Calculated results with some random noise added

A Mg dopant on a Hf site next to an Al dopant on a Zr site (Mg_Hf–Al_Zr) in ordered Hf0.5Zr0.5O2 (space group Pc) (modeled as an ordered alloy) was studied in approximate HSE06 (remark: the host may rearrange around Al_Zr–Mg_Hf(-1); Al_Zr–Mg_Hf can rearrange into a lower defect), where its (3-/1-) level relative to the valence band maximum equals 1.41 eV.

Within approximate HSE06, antisite N on the B sublattice next to antisite N on the B sublattice (N_B–N_B) in h-boron nitride is found to have an association energy (> 0 is attractive) for N_B^{0} + N_B^{1+} ⇌ (N_B–N_B)^{1+} of -0.06 eV.

A H interstitial defect next to a H interstitial defect (H_i–H_i) in carbon (C) (space group Fd-3m) was studied in approximate HSE06, where its association energy (> 0 is attractive) for H_i^{0} + H_i^{0} ⇌ (H_i–H_i)^{0} equals 2.88 eV.

Within approximate HSE06, a Hf dopant on a Si site next to an As dopant on a Si site (Hf_Si–As_Si) in α-quartz silicon(IV) oxide is found to have an association energy (> 0 is attractive) for As_Si^{1+} + Hf_Si^{0} ⇌ (As_Si–Hf_Si)^{1+} of 0.31 eV.

Within approximate r2SCAN, interstitial Ru (Ru_i) diffusion in zinc-blende ZnSe (space group F-43m) (neutral charge state, unpaired electrons: 2) is found to have a 3D migration energy barrier E_m of 1.09 eV.

Within approximate r2SCAN, interstitial Ca (Ca_i) diffusion in 3C-carborundum (space group F-43m) (2+ charge state) is found to have a 3D migration energy barrier E_m of 1.13 eV.

A Hf dopant on an Y site next to an Al dopant on an Y site (Hf_Y–Al_Y) in C-type yttrium sesquioxide was studied in approximate HSE06, where its (0/1+) level relative to the valence band maximum equals 5.24 eV.

Ge on Si's site next to P on Si's site in beta-Si3N4 (space group P63/m) was studied in approximate HSE06 (remark: Ge_Si–P_Si(-3) has rearranged away from the named sites; some electrons of Ge_Si–P_Si(-3) may be the host's own), where its (3-/1-) level relative to the valence band maximum equals 5.45 eV.